ZnSiP2 (Cm) by ML-r2SCAN → r2SCAN electronic dielectric constant 9.5
ScAlSe3 (Ama2) by ML-HSE06 → high-frequency dielectric constant 5.67
monoclinic AgVP<sub>2</sub>O<sub>6</sub> (P2/c) by ML-r2SCAN+rVV10 and PBEsol+U → high-frequency dielectric constant 3.84
orthorhombic SrZn<sub>2</sub>O<sub>3</sub> (Immm) by ML-r2SCAN and HSE06 → high-frequency dielectric constant 3.89
tetragonal WOI<sub>4</sub> (I4) by ML-HSE06 → high-frequency dielectric constant 9.0
orthorhombic Na<sub>2</sub>RhH<sub>5</sub> (Pnma) by ML-r2SCAN → r2SCAN electronic dielectric constant 3.62
hexagonal K<sub>2</sub>BaBeNiF<sub>10</sub> (P-62c) by ML-HSE06 → high-frequency dielectric constant 2.27
orthorhombic Cs<sub>8</sub>SCl<sub>4</sub>O (Cmmm) by ML-r2SCAN → r2SCAN electronic dielectric constant 2.80
Sr3In(GaO3)3 (R-3) by ML-HSE06 → high-frequency dielectric constant 3.24
BaCu2HfS4 (I222) by ML-r2SCAN and r2SCAN+rVV10 → high-frequency dielectric constant 5.89
Ca4ZrO6 (R-3c) by ML-r2SCAN → r2SCAN electronic dielectric constant 3.82
trigonal HfSn<sub>3</sub>Pt<sub>12</sub>S<sub>32</sub> (P-3m1) by ML-r2SCAN and r2SCAN+rVV10 → high-frequency dielectric constant 10.1